Within ML-r2SCAN with HSE06 band edges, Nb vacancy in AlNbO4 (space group C2/m) (in the growth that favours it most) (remark: further charges may be stable) is found to have a ΔE$_f$(q = +2) with the Fermi energy at the VBM of 4.0 eV.
Within ML-r2SCAN with HSE06 band edges, Ba on As's site in Ba2Sn2AsP3 (space group Fmm2) (in the growth that favours it most) (remark: further charges may be stable) is found to have a ΔE$_f$(q = +2) with the Fermi energy at the VBM of 2.0 eV.
Within ML-r2SCAN with HSE06 band edges, a nitrogen substitutional on fluorine in topaz-type Al$_2$GeO$_4$F$_2$ (growth conditions most conducive to defect formation) (remark: further charges may be stable) is found to have a ΔE$_f$(q = +2) with the Fermi energy at the VBM of 1.5 eV.
Within ML-r2SCAN with HSE06 band edges, the lutetium self-interstitial in lutetium orthovanadate (space group I4$_1$/a) (growth conditions most conducive to defect formation) (remark: further charges may be stable) is found to have a ΔE$_f$(q = +2) with the Fermi energy at the VBM of -1.0 eV.
Within ML-r2SCAN with HSE06 band edges, Ce on Mg's site in MgCN2 (space group R-3m) (in the growth that favours it most) (remark: further charges may be stable) is found to have a ΔE$_f$(q = +2) with the Fermi energy at the VBM of -1.5 eV.
Within ML-r2SCAN with HSE06 band edges, a nitrogen substitutional on oxygen in Sc$_3$AlO$_6$ (space group Pbcn) (growth conditions most conducive to defect formation) (remark: further charges may be stable) is found to have a ΔE$_f$(q = +2) with the Fermi energy at the VBM of -0.7 eV.
N on S's site in SnSeS (space group P3m1) (in the growth that favours it most) was studied in ML-r2SCAN+rVV10 with HSE06 band edges (remark: further charges may be stable), where its ΔE$_f$(q = +2) with the Fermi energy at the VBM equals 2.4 eV.
Within ML-r2SCAN+rVV10 with HSE06 band edges, a tellurium-on-aluminum antisite in Al$_2$GeTe (space group I-42d) (growth conditions most conducive to defect formation) (remark: further charges may be stable) is found to have a ΔE$_f$(q = +2) with the Fermi energy at the VBM of 2.4 eV.
Within ML-r2SCAN with HSE06 band edges, a carbon substitutional on oxygen in lanthanum oxyfluoride (space group P4/nmm) (growth conditions most conducive to defect formation) (remark: further charges may be stable) is found to have a ΔE$_f$(q = +2) with the Fermi energy at the VBM of -2.7 eV.
Cr on Cd's site in Na14Cd2O9 (space group P-3) (in the growth that favours it most) was studied in ML-r2SCAN with HSE06 band edges (remark: further charges may be stable), where its ΔE$_f$(q = +2) with the Fermi energy at the VBM equals -2.9 eV.
A vacant cadmium site in BeCdIn$_4$P$_4$S$_2$ (space group P3) (growth conditions most conducive to defect formation) was studied in ML-r2SCAN+rVV10 with HSE06 band edges (remark: further charges may be stable), where its ΔE$_f$(q = +2) with the Fermi energy at the VBM equals 1.5 eV.
Within ML-r2SCAN with HSE06 band edges, Mg vacancy in SrMgB14 (space group Imma) (in the growth that favours it most) (remark: further charges may be stable) is found to have a ΔE$_f$(q = +2) with the Fermi energy at the VBM of 0.7 eV.
Within ML-r2SCAN+rVV10 with HSE06 band edges, a vacant gallium site in lithium gallium telluride (space group I-42d) (growth conditions most conducive to defect formation) (remark: further charges may be stable) is found to have a ΔE$_f$(q = +2) with the Fermi energy at the VBM of 1.6 eV.
Within ML-r2SCAN with HSE06 band edges, a vacant oxygen site in scandium tantalate (space group C2/c) (growth conditions most conducive to defect formation) (remark: further charges may be stable) is found to have a ΔE$_f$(q = +2) with the Fermi energy at the VBM of -5.7 eV.
Within ML-r2SCAN with HSE06 band edges, S vacancy in PbScAlS4 (space group P21) (in the growth that favours it most) (remark: further charges may be stable) is found to have a ΔE$_f$(q = +2) with the Fermi energy at the VBM of -1.3 eV.
Within ML-r2SCAN with HSE06 band edges, a nitrogen substitutional on oxygen in HfZr$_3$O$_8$ (space group P1) (growth conditions most conducive to defect formation) (remark: further charges may be stable) is found to have a ΔE$_f$(q = +2) with the Fermi energy at the VBM of -1.3 eV.
The oxygen self-interstitial in LaNb$_3$O$_9$ (space group Pnma) (growth conditions most conducive to defect formation) was studied in ML-r2SCAN with HSE06 band edges (remark: further charges may be stable), where its ΔE$_f$(q = +2) with the Fermi energy at the VBM equals -0.1 eV.
A nitrogen substitutional on sulfur in strontium sulfide (space group Fm-3m) (growth conditions most conducive to defect formation) was studied in ML-r2SCAN with HSE06 band edges (remark: further charges may be stable), where its ΔE$_f$(q = +2) with the Fermi energy at the VBM equals 0.1 eV.
A vacant germanium site in orthorhombic strontium digermanide (growth conditions most conducive to defect formation) was studied in ML-r2SCAN with HSE06 band edges (remark: further charges may be stable), where its ΔE$_f$(q = +2) with the Fermi energy at the VBM equals 0.6 eV.
N on Te's site in Al2Te5 (space group C2/m) (in the growth that favours it most) was studied in ML-r2SCAN+rVV10 with HSE06 band edges (remark: further charges may be stable), where its ΔE$_f$(q = +2) with the Fermi energy at the VBM equals 3.0 eV.
Within ML-r2SCAN with HSE06 band edges, interstitial Ga in Ca3Nb3GaAs2N6 (space group Cmm2) (in the growth that favours it most) (remark: further charges may be stable) is found to have a ΔE$_f$(q = +2) with the Fermi energy at the VBM of 2.0 eV.
Within ML-r2SCAN with HSE06 band edges, a copper substitutional on silicon in calcium titanium silicate (space group C2/c) (growth conditions most conducive to defect formation) (remark: further charges may be stable) is found to have a ΔE$_f$(q = +2) with the Fermi energy at the VBM of 0.2 eV.
Within ML-r2SCAN with HSE06 band edges, a copper interstitial defect in barium carbonate (space group Pnma) (growth conditions most conducive to defect formation) (remark: further charges may be stable) is found to have a ΔE$_f$(q = +2) with the Fermi energy at the VBM of -2.0 eV.
Within ML-r2SCAN+rVV10 with HSE06 band edges, a vacant arsenic site in Ca$_4$TiAs$_4$ (space group P-43n) (growth conditions most conducive to defect formation) (remark: further charges may be stable) is found to have a ΔE$_f$(q = +2) with the Fermi energy at the VBM of 0.2 eV.
A magnesium substitutional on aluminum in Ca$_3$AlN$_3$ (space group P2$_1$/c) (growth conditions most conducive to defect formation) was studied in ML-r2SCAN with HSE06 band edges (remark: further charges may be stable), where its ΔE$_f$(q = +2) with the Fermi energy at the VBM equals 1.0 eV.
Within ML-r2SCAN+rVV10 with HSE06 band edges, a sulfur-on-chromium antisite in MnCr$_2$Se$_3$S (space group Cm) (growth conditions most conducive to defect formation) (remark: further charges may be stable) is found to have a ΔE$_f$(q = +2) with the Fermi energy at the VBM of 2.0 eV.
Ra on In's site in RaIn2O4 (space group P21/m) (in the growth that favours it most) was studied in ML-r2SCAN with HSE06 band edges (remark: further charges may be stable), where its ΔE$_f$(q = +2) with the Fermi energy at the VBM equals 2.2 eV.
Within ML-r2SCAN with HSE06 band edges, interstitial N in SrZn2N2 (space group P-3m1) (in the growth that favours it most) (remark: further charges may be stable) is found to have a ΔE$_f$(q = +2) with the Fermi energy at the VBM of 2.5 eV.
A vacant antimony site in Al$_3$Cu$_3$Sb$_4$ (space group I-43d) (growth conditions most conducive to defect formation) was studied in ML-r2SCAN with HSE06 band edges (remark: further charges may be stable), where its ΔE$_f$(q = +2) with the Fermi energy at the VBM equals 2.6 eV.
Within ML-r2SCAN+rVV10 with HSE06 band edges, Sb on Al's site in In3AlSb4 (space group I-42m) (in the growth that favours it most) (remark: further charges may be stable) is found to have a ΔE$_f$(q = +2) with the Fermi energy at the VBM of 0.5 eV.
Within ML-r2SCAN+rVV10 with HSE06 band edges, a vacant mercury site in Hg$_4$GeTe$_3$SeS$_4$ (space group P2$_1$) (growth conditions most conducive to defect formation) (remark: further charges may be stable) is found to have a ΔE$_f$(q = +2) with the Fermi energy at the VBM of 0.8 eV.
An aluminum substitutional on tin in zinc metastannate (space group R3c) (growth conditions most conducive to defect formation) was studied in ML-r2SCAN with HSE06 band edges (remark: further charges may be stable), where its ΔE$_f$(q = +2) with the Fermi energy at the VBM equals 1.3 eV.